At the ML-r2SCAN+U level, Ba2TaMoO6 (Fm-3m, #225) (remark: without LO-TO splitting) shows a top zone-centre optical mode of 789 1/cm.